1. Pa4AlSe3 in Cmmm, (201) slab: ML-DFT (r2SCAN) work function 3.14 eV
2. TmCuO2 in R-3m: ML-DFT (r2SCAN) mean lattice thermal conductivity with one isotope of each element at 300 K by the Boltzmann equation in r2SCAN 21.6 W/(m K)
3. Hf3Al2Ag4Cl15 in Pm: ML-r²SCAN+rVV10 plasma frequency 0.81 eV
4. ordered Al0.125In0.75Ga0.125P in P-1, interstitial hydrogen (H_i): an ML model of the study of a defect (r²SCAN+rVV10, against HSE06's band edges) (remark: further charges may be stable) defect's formation energy in mid-gap, under the growth that favours it 1.68 eV